Machine-learning estimates, not calculations

Within ML-r²SCAN+rVV10, the rhodium (111)/ζ-Fe2N-structured dimolybdenum carbide (111) interface (remark: this method has passed no lab check, and failed one on pairs that react) is found to have a W_sep of 4.1 J m⁻².
Cr3C (011) (Pnma) with a gold (111) (Fm-3m) overlayer was studied in ML-r²SCAN+rVV10, where its W_sep equals 3.5 J m⁻².